Surrogate-model predictions

{"formula": "interface between Pt(001) and V-terminated A15-type V3Si(111)", "xc": "ML-predicted r2SCAN+rVV10", "remark": "this method has passed no lab check, and failed one on pairs that react", "work of separation [J/m²]": 5.65}
{"formula": "Ca(001) on LaPO4(010) (monazite structure)", "xc": "ML-predicted r2SCAN+rVV10", "remark": "this method failed a lab check: a work of adhesion's change between two substrates", "work of separation [J/m²]": 0.74}